Neural-network predictions for real and hypothetical materials (not first-principles results):

Within ML-r2SCAN+rVV10, Ta3In (space group Pm-3n) is found to have a DOS at the Fermi level of 1.46 per eV per atom. Ca2Mg4Ge4B (space group P-1) was studied in ML-r2SCAN meta-GGA, where its DOS at the Fermi level equals 0.236 per eV per atom. Within ML-r2SCAN meta-GGA, Ba4MgZnCu2 (space group P-1) is found to have a DOS at the Fermi level of 0.75 per eV per atom. Within ML-r2SCAN meta-GGA, La2Ni4AlGe3 (space group P-4m2) is found to have a DOS at the Fermi level of 0.68 per eV per atom. Within ML-r2SCAN meta-GGA, Rh3Al (space group R-3m) is found to have a DOS at the Fermi level of 0.85 per eV per atom. Ba4ZnSi3 (space group Amm2) was studied in ML-r2SCAN meta-GGA, where its DOS at the Fermi level equals 0.318 per eV per atom. Y3In2Ga3 (space group Cmcm) was studied in ML-r2SCAN meta-GGA, where its DOS at the Fermi level equals 0.491 per eV per atom. Y2MgNi2 (space group P4/mbm) was studied in ML-r2SCAN meta-GGA, where its DOS at the Fermi level equals 0.73 per eV per atom. Ag5ZnGa2 (space group I4/mcm) was studied in ML-r2SCAN meta-GGA, where its DOS at the Fermi level equals 0.265 per eV per atom. Within ML-r2SCAN meta-GGA, Sr2Cu2Sb2C (space group C2/m) is found to have a DOS at the Fermi level of 0.296 per eV per atom. Within ML-r2SCAN meta-GGA, RhNbO4 (space group Cmmm) is found to have a DOS at the Fermi level of 0.065 per eV per atom. Ti2CoBe (space group Fm-3m) was studied in ML-r2SCAN meta-GGA, where its DOS at the Fermi level equals 0.65 per eV per atom. V2MnSi2 (space group P4/mbm) was studied in ML-r2SCAN meta-GGA, where its DOS at the Fermi level equals 0.454 per eV per atom. Within ML-r2SCAN meta-GGA, Ba2CdSbO6 (space group Fm-3m) is found to have a DOS at the Fermi level of 0.546 per eV per atom. Ba2Pt6GaZn (space group C2/m) was studied in ML-r2SCAN meta-GGA, where its DOS at the Fermi level equals 0.333 per eV per atom. Ga2Si5Bi2Ir3Au7 (space group P63/mmc) was studied in ML-r2SCAN meta-GGA, where its DOS at the Fermi level equals 0.299 per eV per atom.